Q: What does ML-r2SCAN+rVV10 with HSE06 band edges give for Ti2AlC(0001) on a SrCaGe(001) substrate (remark: this method failed a lab check)?
A: The EF − Ev at the interface is 0.46 eV.

Task: estimate the ML-r2SCAN+rVV10 result for triclinic Be4 S5 Zn1 (P1, no. 1).
Answer: VB1–VB2 splitting 0.010 eV

Q: What does ML-r2SCAN+rVV10 shifted to the HSE06 gap give for LiCaPaS4 (Imma)?
A: The nc(589 nm) is 2.39.

Task: estimate the ML-r2SCAN+rVV10 result for the (210) surface of Zn4TeO3 (P-43m).
Answer: offset of occupied surface levels above the VB edge 0.357 eV

Task: estimate the ML-r²SCAN result for Nb6WOs2 (P-1).
Answer: elastic tensor component C12 172 GPa

Q: What does ML-r²SCAN give for Ba2MnGe2O7 (P-421m) (at 300 K)?
A: The four-phonon share of heat-carrying phonon scattering in per cent is 11.7.

Q: What does ML-r²SCAN give for hexagonal Ac1 Cl3 O12 (P63/m, no. 176)?
A: The electron effective mass along c is 0.70 m0.

Task: estimate the ML-r2SCAN+U+rVV10 result for cubic Br2 F6 Fe1 Na6 (Fm-3m, no. 225).
Answer: ΔE to next VB (same spin) 1.563 eV

Task: estimate the ML-r²SCAN result for tetragonal Al2 Ba1 Ca1 F10 (I4/mmm, no. 139).
Answer: predicted rate of change of the minimum vertical gap with the natural logarithm of volume -6.60 eV

Q: What does ML-r²SCAN give for tetragonal Dy2 N2 Pb1 (P4/mbm, no. 127)?
A: The dielectric loss factor ε″ at 633 nm wavelength is 6.9.

Q: What does ML-r2SCAN+U shifted to the HSE06 gap give for trigonal Cr2 Mn3 Mo1 O9 (P-3m1, no. 164)?
A: The optical birefringence at 589 nm is 0.109.

Task: estimate the ML-r²SCAN result for monoclinic Ag1 Ga1 Hg1 S3 (Cm, no. 8).
Answer: polaron mass for holes 1.07 m0

Q: What does ML-r2SCAN shifted to the HSE06 gap give for orthorhombic La3 N1 Se3 (Pnma, no. 62)?
A: The optical birefringence at 589 nm is 0.052.

Q: What does ML-r2SCAN and r2SCAN+rVV10 give for Te3SO8 (P-1)?
A: The ε_ion is 15.3.

Task: estimate the ML-r2SCAN+rVV10 with HSE06 band edges result for Cs(111) on an Ac2O3(0001) substrate (remark: this method failed a lab check).
Answer: EF − Ev at the interface 4.22 eV

Task: estimate the ML-r²SCAN result for hexagonal Ag5 Al4 Ba2 Mo8 (P-6m2, no. 187).
Answer: elastic tensor component C44 34.5 GPa